Estimated by a model fitted to DFT

Compound, Symmetry, Case, Theory, Remark, Result
hexagonal gallium(III) nitride, -, gallium-site hafnium paired with chromium in an interstitial position, ML-estimated DFT-HSE06, shallow levels aren't counted, (4+/3+) charge transition level above the VBM 0.1 eV
hexagonal boron nitride, -, boron-site cadmium paired with boron-site phosphorus, estimated DFT-HSE06, shallow levels aren't counted, (+/0) charge transition level above the VBM 3.8 eV
diamond-cubic germanium, -, substitutional carbon impurity paired with a substitutional antimony impurity, ML-DFT-HSE06, shallow levels aren't counted, (+/0) charge transition level above the VBM 0.64 eV
4H-silicon carbide, -, carbon-site chlorine paired with carbon-site nitrogen, surrogate DFT-HSE06, shallow levels aren't counted, (4+/3+) charge transition level above the VBM 1.23 eV
wurtzite beryllia, -, beryllium-site lithium paired with potassium in an interstitial position, ML-DFT-HSE06, shallow levels aren't counted, (+/0) charge transition level above the VBM 0.38 eV
zirconium orthosilicate, I41/amd, silicon-site gallium paired with a zirconium antisite on the oxygen site, ML-predicted DFT-HSE06, shallow levels aren't counted, (5+/3+) charge transition level above the VBM 1.94 eV
monoclinic hafnium dioxide, P21/c, oxygen-site vacancy paired with lithium in an interstitial position, estimated DFT-HSE06, shallow levels aren't counted, (3+/+) charge transition level above the VBM 3.4 eV
wurtzite aluminum nitride, -, aluminum-site silver paired with aluminum-site molybdenum, ML-predicted DFT-HSE06, shallow levels aren't counted, acceptor ionization energy (0/-) 2.74 eV
monoclinic gallia, -, gallium-site iron paired with gallium-site hafnium, ML-estimated DFT-HSE06, shallow levels aren't counted, (+/0) charge transition level above the VBM 3.24 eV
wurtzite zinc(II) oxide, P63mc, zinc-site phosphorus paired with nitrogen in an interstitial position, ML-DFT-HSE06, shallow levels aren't counted, (2+/0) charge transition level above the VBM 2.18 eV
zincblende gallium(III) phosphide, F-43m, gallium-site hafnium paired with gallium-site silicon, ML-predicted DFT-HSE06, shallow levels aren't counted, (2+/+) charge transition level above the VBM 2.15 eV
hafnium orthosilicate, I41/amd, silicon-site beryllium paired with hafnium-site tantalum, ML-predicted DFT-HSE06, shallow levels aren't counted, acceptor ionization energy (0/-) 1.25 eV